# Neural-network predictions for known or invented materials

| Compound | Method | Remark | Result |
|---|---|---|---|
| interface of CaSnO₃ with La₀.₅Bi₀.₅Al₀.₂₅Sc₀.₇₅O₃, strained to LaScO₃ (001) | an ML model of a dielectric-dependent hybrid+SOC | this method failed a lab check | VBO (CaSnO₃ − La₀.₅Bi₀.₅Al₀.₂₅Sc₀.₇₅O₃) -1.4 eV |
| interface of CaSnO₃ with LaₓY₁₋ₓScO₃ (x = 0.5), strained to SrTiO₃ (001) | an ML model of a dielectric-dependent hybrid+SOC | this method failed a lab check | VBO (CaSnO₃ − La₀.₅Y₀.₅ScO₃) -0.9 eV |
| interface of β-Al₁.₂₅In₀.₂₅Ga₀.₅O₃ with β-Al₀.₇₅In₀.₅Ga₀.₇₅O₃, strained to β-Ga₂O₃ (001) | an ML model of a dielectric-dependent hybrid+SOC | this method failed a lab check | VBO (β-Al₁.₂₅In₀.₂₅Ga₀.₅O₃ − β-Al₀.₇₅In₀.₅Ga₀.₇₅O₃) -0.3 eV |
| interface of Y₀.₅Bi₀.₅Al₀.₇₅Sc₀.₂₅O₃ with KTaO₃, strained to LaScO₃ (001) | an ML model of a dielectric-dependent hybrid+SOC | this method failed a lab check | VBO (Y₀.₅Bi₀.₅Al₀.₇₅Sc₀.₂₅O₃ − KTaO₃) 0.6 eV |
| interface of β-AlₓIn₁₋ₓGaO₃ (x = 0.5) with β-(AlₓGa₁₋ₓ)₂O₃ (x = 0.625), strained to β-Al₁.₅In₀.₅O₃ (001) | an ML model of a dielectric-dependent hybrid+SOC | this method failed a lab check | VBO (β-Al₀.₅In₀.₅GaO₃ − β-Al₁.₂₅Ga₀.₇₅O₃) 0.4 eV |
| interface of LaₓBi₁₋ₓScO₃ (x = 0.5) with La₀.₅Y₀.₅Al₀.₇₅Sc₀.₂₅O₃, strained to PbSn₀.₅Ti₀.₅O₃ (001) | an ML model of a dielectric-dependent hybrid+SOC | this method failed a lab check | VBO (La₀.₅Bi₀.₅ScO₃ − La₀.₅Y₀.₅Al₀.₇₅Sc₀.₂₅O₃) 0.8 eV |
| interface of SrSnₓTi₁₋ₓO₃ (x = 0.5) with Ba₀.₅Pb₀.₅Hf₀.₇₅Ge₀.₂₅O₃, strained to Ba₀.₅Pb₀.₅Hf₀.₅Ti₀.₅O₃ (001) | an ML model of a dielectric-dependent hybrid+SOC | this method failed a lab check | VBO (SrSn₀.₅Ti₀.₅O₃ − Ba₀.₅Pb₀.₅Hf₀.₇₅Ge₀.₂₅O₃) -0.7 eV |
| β-Al0.75Ga1.25O3/β-AlGaO3 on β-Al0.75In0.25GaO3(010) | an ML model of a dielectric-dependent hybrid+SOC | this method failed a lab check | VBO (β-Al₀.₇₅Ga₁.₂₅O₃ − β-AlGaO₃) 0.0 eV |
| BaHf0.75Ti0.25O3/YInO3 on BaTiO3(001) | an ML model of a dielectric-dependent hybrid+SOC | this method failed a lab check | VBO (BaHf₀.₇₅Ti₀.₂₅O₃ − YInO₃) -0.3 eV |
| interface of SrHfO₃ with PbZrO₃, strained to KTaO₃ (001) | an ML model of a dielectric-dependent hybrid+SOC | this method failed a lab check | VBO (SrHfO₃ − PbZrO₃) -1.2 eV |
| β-Al0.5In0.5GaO3/β-Al1.25In0.5Ga0.25O3 on β-Al0.25Ga1.75O3(−201) | an ML model of a dielectric-dependent hybrid+SOC | this method failed a lab check | VBO (β-Al₀.₅In₀.₅GaO₃ − β-Al₁.₂₅In₀.₅Ga₀.₂₅O₃) 0.3 eV |
| SrZrO3/Ba0.5Sr0.5TiO3 on PbZr0.5Ge0.5O3(001) | an ML model of a dielectric-dependent hybrid+SOC | this method failed a lab check | VBO (SrZrO₃ − Ba₀.₅Sr₀.₅TiO₃) -0.9 eV |